# Estimates from a network trained on simulations

Formula	Space group	Theory	Remark	Result
F-43m AlAs(110) on P63/mmc Al5C3N(0001)	-	ML-r2SCAN+rVV10	-	shortest distance across 2.1 Å
orthorhombic AsBaF2O3Zn	#62	ML-r2SCAN shifted to the HSE06 gap	-	efficiency of an ideal solar cell 0.5 μm thick by direct absorption 0 %
AgGa7Al3	P3m1	ML-r2SCAN	-	universal anisotropy index 0.8
monoclinic C2H6N4NaO4Nb	#15	ML-r2SCAN+rVV10	-	mean phonon frequency 939 cm-1
trigonal Au3La6Pt27Ru14Zn6	#164	ML-r2SCAN	-	resistivity times mean free path 19 ×10⁻¹⁶ Ω m²
Os2Ni3In2	R3m	ML-r2SCAN	-	longitudinal sound speed 4.6 km/s
Sc2C(0001) on Sb2Te3(0001)	-	ML-r2SCAN+rVV10 with HSE06 band edges	this method failed a lab check	hole barrier 0.5 eV
trigonal Al2Cu3Pt4	#164	ML-r2SCAN	-	reflectance (550 nm) 59 %
orthorhombic Cu10SrZr	#47	ML-r2SCAN	-	interband ε2 (2 eV) 12
orthorhombic BaIn2Sb	#59	ML-r2SCAN+rVV10	-	lowest plasma frequency 1.6 eV
rhombohedral In15O24Zn	#148	ML-r2SCAN	-	density 7.0 g/cm³
Ga2Ru2O7	Fd-3m	ML-r2SCAN	-	hole density of states mass 5 m_e
monoclinic AsOTa	#14	ML-r2SCAN	-	estimated least direct gap slope with log volume 1.1 eV
tetragonal Ca2Ga7Rh	#115	ML-r2SCAN	-	resistivity times mean free path along worst axis 34 ×10⁻¹⁶ Ω m²
tetragonal Ni2Y3Zn	#123	ML-r2SCAN	-	states at Fermi level 0.7 per eV per atom
tetragonal BaCaCuGa2	#119	ML-r2SCAN	-	elastic constant (C33) 54 GPa